Properties predicted by machine learning for real and hypothetical materials (not simulated directly)

ML-r²SCAN+rVV10 run on Ra2SrSb2 (P21/c, no. 14) finished: stiffness coefficient c44 = 12.1 GPa
ML-r²SCAN run on MnGaSn (F-43m, no. 216) finished: stiffness coefficient c44 = 32.9 GPa
ML-r²SCAN+rVV10 run on KSrBr3 (Pnma) finished: stiffness coefficient c44 = 8.2 GPa
ML-r²SCAN run on NbFeW (Imma) finished: stiffness coefficient c44 = 90.6 GPa
ML-r²SCAN run on Fe2CuSn (Fm-3m) finished: stiffness coefficient c44 = 83.3 GPa
ML-r²SCAN run on Fe5Pt4Ge (Cmmm, no. 65) finished: stiffness coefficient c44 = 85.4 GPa
ML-r²SCAN run on Ba3Ga4 (P42/mnm) finished: stiffness coefficient c44 = 17.0 GPa
ML-r²SCAN run on Y5NP4 (I4/m, no. 87) finished: stiffness coefficient c44 = 53.9 GPa
ML-r²SCAN run on Ca2Bi2O7 (P3121, no. 152) finished: stiffness coefficient c44 = 54.9 GPa
ML-r²SCAN+U and HSE06 run on Sb2MgMnSe6 (R3, no. 146) finished: stiffness coefficient c44 = 18.9 GPa
ML-r²SCAN+rVV10 run on VNbS5 (P21/m, no. 11) finished: stiffness coefficient c44 = 29.3 GPa
ML-r²SCAN run on Ag5HgSbO6 (P-31c) finished: stiffness coefficient c44 = 13.1 GPa